# Machine-learning estimates for known or invented materials (not first-principles results)

ML-r²SCAN+rVV10 run on In4Sc3S (No. 121) finished: reflectance at 650 nm = 55.3 %
ML-r2SCAN run on Sc2Cr2CdInMo2N2 (P31m) finished: reflectance at 650 nm = 53.8 %
ML-r²SCAN+rVV10 run on La2Yb2Te5 (No. 62) finished: reflectance at 650 nm = 27.0 %
ML-r2SCAN run on MgAgTi5 (P4/mmm) finished: reflectance at 650 nm = 59.5 %
ML-r2SCAN run on ScV2Sn2Pd22 (No. 65) finished: reflectance at 650 nm = 65.5 %
ML-r2SCAN run on Dy6Sn3GeRu6Pt3 (No. 71) finished: reflectance at 650 nm = 52.1 %
ML-r2SCAN run on Y6Tm3CoS7 (No. 62) finished: reflectance at 650 nm = 48.8 %
ML-r2SCAN run on Y4Rh3In (No. 123) finished: reflectance at 650 nm = 45.0 %
ML-r2SCAN run on Mg2Rh4GaZr (No. 123) finished: reflectance at 650 nm = 52.7 %
ML-r2SCAN run on MgSc2Zn2Sn (Pbcm) finished: reflectance at 650 nm = 53.8 %
ML-r2SCAN run on MgAu4Zn2Al (No. 166) finished: reflectance at 650 nm = 73.7 %
ML-r2SCAN run on Sc6Ir2RhO3 (No. 186) finished: reflectance at 650 nm = 47.9 %
ML-r2SCAN run on ThPtCu (P-62m) finished: reflectance at 650 nm = 57.5 %
ML-r²SCAN+rVV10 run on Ba7In4BiAs6 (No. 48) finished: reflectance at 650 nm = 36.7 %
ML-r2SCAN run on ZnAu7Al2 (No. 139) finished: reflectance at 650 nm = 87.5 %
ML-r2SCAN run on RhPtIn4 (No. 123) finished: reflectance at 650 nm = 70.5 %